# A fitted model's guesses for possibly hypothetical materials (not first-principles results)

Compound  Space group  Theory  Electron band mass [m_0]
monoclinic FrNF4  P21, #4  ML-r²SCAN  7.4
monoclinic TlPuNbO6  C2, #5  ML-r²SCAN  17.6
tetragonal MgScAgO4  I41/a, #88  ML-r²SCAN  1.73
CdAl4Sb4S  Cm  ML-r2SCAN+rVV10  0.254
C26H30Hf4O9  C2  ML-r2SCAN+rVV10  12.9
Ca2MgCdAs2Cl2  P3m1  ML-r²SCAN  0.32
orthorhombic GeB4O7  Pmn21, #31  ML-r²SCAN  0.80
triclinic C12H11BrO4S  P-1, #2  ML-r2SCAN+rVV10  6.2